compound	symmetry	case	theory	result
Fe impurity in Cu at T = 600 K	-	-	ML-r2SCAN	ΔG_seg (bulk → GB) -0.15 eV
Cs3RbNa2H6	C2/m	-	ML-HSE06	predicted band gap 3.49 eV
monolayer HfS2 on RuAl(110)	-	-	ML-r2SCAN+rVV10	unrelaxed work of separation W_sep 1.61 J m⁻²
CaRuSn2	Cmcm	neutral Ca vacancy, Ca-rich	ML-r2SCAN	energy of formation 2.43 eV